Neural-network predictions for materials that may not exist (not first-principles results)

Compound	Symmetry	Case	Method	Remark	Result
BaMg2As2	P-3m1	La on Ba's site	ML-r²SCAN with HSE06 band edges	further charges may be stable	(0/+) charge transition level above the VBM 1.66 eV
V(P2O4)(OH)2	C2/c	-	ML-r2SCAN	-	hole effective mass 23.5 mₑ
AgCrZrS4	P2/m, No. 10	-	ML-r2SCAN	without LO-TO splitting	ω_max(Γ) 346 1/cm
AsF3	P63mc	-	ML-HSE06+D3	-	predicted E_g 7.01 eV
Sr2Ni5As2	P4/mmm	(001) surface	ML-BEEF-vdW, on RPBE's structures	-	E_ads of CO (BEEF-vdW) -0.79 eV
Pm-3m MgAg (110) contact on Pm-3m Ca3BiN (100)	-	-	ML-r²SCAN+rVV10 with HSE06 band edges	this method failed a lab check	n-type barrier height 0.76 eV
KLa3PH2O9	P-1	S on P's site	ML-DD-RSH-CAM	further charges may be stable	(0/+) charge transition level above the VBM 5.54 eV
Sr2CoNbO6	C2/m, No. 12	Sr vacancy hopping, ion charge: 2, path: the easiest	ML-r²SCAN+U on a learned potential's paths	-	migration energy barrier 3.66 eV